Hf2Ge(111) slab (I4/mcm, #140); ML-RPBE; Ead of O using RPBE: -2.86 eV
YAgAs2 (P-3m1), neutral Ag vacancy, Ag-rich; ML-DFT (r2SCAN); energy of formation: 0.22 eV
amorphous Hf92B8 oxide; ML-DFT (r2SCAN) (remark: a learned potential made the glass); total dielectric constant (electronic + ionic): 18.2
trigonal SiTe2(0001)/orthorhombic Co2Si(001) interface; ML-r²SCAN+rVV10 (remark: this method failed a lab check); work of separation: 1.82 J m⁻²